Surrogate-model predictions

| formula | method | remark | work of separation [J/m²] |
|---|---|---|---|
| Na2O(110) (Fm-3m) with a Pd3B(001) (Pnma) overlayer | estimated r2SCAN+rVV10 | this method failed a lab check: work of separation | 2 |
| SrMoO4(001) (I41/a) with a PtSi(011) (Pnma) overlayer | estimated r2SCAN+rVV10 | this method failed a lab check: work of separation | 0.9 |
| P-6m2 GaSe(0001) on Fm-3m LaN(100) | estimated r2SCAN+rVV10 | - | 0.5 |
| LaCu2(10-11) (P6/mmm) with a Pt6Si5(001) (P21/m) overlayer | estimated r2SCAN+rVV10 | - | 2.8 |
| V(110) (Im-3m) with a Sr2Ru3O10(100) (C2/m) overlayer | estimated r2SCAN+rVV10 | - | 4.3 |
| BaNbO3(100) (Pm-3m) with a FeRh(110) (Pm-3m) overlayer | estimated r2SCAN+rVV10 | - | 2.6 |
| Nb2AlC(0001) (P63/mmc) with a MoSi2(001) (I4/mmm) overlayer | estimated r2SCAN+rVV10 | - | 4.9 |
| Fm-3m Cu(111) on Fddd TiGe2(001) | estimated r2SCAN+rVV10 | - | 2.9 |
| Ag2GeS3(010) (Cmc21) with a Mg(10-11) (P63/mmc) overlayer | estimated r2SCAN+rVV10 | this method failed a lab check: work of separation | 1.7 |
| YbIn(110) (Pm-3m) with an Ir2P(110) (Fm-3m) overlayer | estimated r2SCAN+rVV10 | - | 3.3 |
| HgPo(100) (Fm-3m) with an InBi(001) (P4/nmm) overlayer | estimated r2SCAN+rVV10 | - | 0.6 |
| Au(111)–HfSi2(101) (C49 type) interface | estimated r2SCAN+rVV10 | this method has passed no lab check, and failed one on pairs that react | 2.5 |
| Pd16S7(110) (I-43m) with a ZrMo2(110) (Fd-3m) overlayer | estimated r2SCAN+rVV10 | - | 4.5 |
| Ir(111) (Fm-3m) with a Ta4AlC3(0001) (P63/mmc) overlayer | estimated r2SCAN+rVV10 | - | 6.2 |
| RbLaSe2(0001) (R-3m) with a BaTe3(100) (P-421m) overlayer | estimated r2SCAN+rVV10 | - | 0.3 |
| Nb(110) (Im-3m) with a VRh3(111) (Pm-3m) overlayer | estimated r2SCAN+rVV10 | - | 5.1 |
| Ni3Si(111) (Pm-3m) with a CoSi2(111) (Fm-3m) overlayer | estimated r2SCAN+rVV10 | - | 3.5 |
| Tl(0001)–AlF3(01−12) (rhombohedral trifluoride type) interface | estimated r2SCAN+rVV10 | this method failed a lab check: a work of adhesion's change between two substrates | 0.3 |
| BaNb7O9(001) (P4/mmm) with a Co2B(110) (I4/mcm) overlayer | estimated r2SCAN+rVV10 | - | 1.9 |
| ZrRu(110) (Pm-3m) with a Ru5Si3(110) (Pbam) overlayer | estimated r2SCAN+rVV10 | - | 4.3 |
| In(110) (I4/mmm) with a MoSi2(110) (I4/mmm) overlayer | estimated r2SCAN+rVV10 | - | 1.7 |
| P-3m1 MgCl2(0001) on P42/nmc ZrO2(101) | estimated r2SCAN+rVV10 | - | 0.4 |
| Pm-3m TbHg(110) on Pnma CoB(110) | estimated r2SCAN+rVV10 | - | 3.4 |
| Si(100) (Fd-3m) with a TaN(10-10) (P-6m2) overlayer | estimated r2SCAN+rVV10 | this method failed a lab check: work of separation | 1.7 |
| Ag2BaGeS4(110) (I-42m) with a ScSi(010) (Cmcm) overlayer | estimated r2SCAN+rVV10 | this method failed a lab check: work of separation | 1.4 |
| KYS2(0001) (R-3m) with a LaZn5(10-10) (P6/mmm) overlayer | estimated r2SCAN+rVV10 | this method failed a lab check: work of separation | 0.3 |
| GeO2(10-10) (P3121) with an Ag(111) (Fm-3m) overlayer | estimated r2SCAN+rVV10 | this method failed a lab check: work of separation | 1.9 |
| I4/mcm Pt3Ge(101) on Pm-3m ScRh3(100) | estimated r2SCAN+rVV10 | - | 4 |
| Mo(110) (Im-3m) with a Rh(110) (Fm-3m) overlayer | estimated r2SCAN+rVV10 | - | 5.4 |
| NiAs(10-11) (P63/mmc) with a NbAs(001) (I41md) overlayer | estimated r2SCAN+rVV10 | - | 3.8 |
| Bi2O2Te(103) (I4/mmm) with a Cr(100) (Im-3m) overlayer | estimated r2SCAN+rVV10 | this method failed a lab check: work of separation | 2.2 |
| Fm-3m SrF2(111) on Cmcm InI(010) | estimated r2SCAN+rVV10 | - | 0.2 |